ML estimates for known or invented materials (not first-principles results)

Formula, Functional, Remark, Ideal work of separation with unrelaxed surfaces [J m⁻²]
"Al2O3–AlSc interface, with 4.5 O/nm² at the interface", ML-r2SCAN, a learned potential made the glass, 2.77